Estimates, from a fitted model

For each compound: ML-estimated high-frequency dielectric constant; ML-estimated band gap [electron volts]; ML-estimated formation enthalpy [eV/atom]; ML-estimated thermal conductivity [W/(m K)]
Nb2MgPb3S9, 9.4 1.38 -0.91 0.68
Cr0.32V0.68O2 (P42/mnm), 7.5 0.84 -2.42 4.39
BaGeN2, 5.2 3.27 -0.75 5.9
In2TeSe4, 9.0 1.58 -0.45 0.75
Ba2K2Si2O7, 2.77 5.88 -3.06 1.25
Ni2Fe12Ca2O22, 5.5 1.82 -1.86 5.5
thallium hydroxide, 4.65 2.74 -0.77 1.68
CaF3, 2.68 3.38 -3.22 2.83
AgAl6InBa3Se14, 5.3 2.78 -1.35 0.60
Na3SbP6Se12, 6.5 1.98 -0.41 0.96
W3Fe2O8 (P63mc), 5.7 1.13 -1.84 5.4
PbZr0.39Ti0.61O3, 5.8 3.66 -2.59 1.72
CoTe3, 24.2 0.24 -0.20 4.66
yttrium zirconate, 4.20 4.80 -3.84 2.21
NaRbH2, 2.71 4.64 -0.26 2.45
Sc3Y2Si2I2Br3, 8.4 0.63 -1.48 3.72
KCoCl3, 2.87 3.54 -1.56 1.18
Cd2Si0.97P0.03, 16.3 0.64 0.02 6.5
GaScF5, 2.16 7.15 -3.55 3.59
Al0.64In0.13Ga0.23S0.05N0.95, 4.58 4.05 -1.21 11.2
W4NaC2Cl17, 4.18 1.75 -0.92 1.61
Cl3P0.95As0.05, 3.31 4.28 -0.80 1.12
K0.98Na0.02F, 1.84 10.42 -2.95 4.83
Gd1.3In0.7O3, 3.95 4.17 -3.14 5.0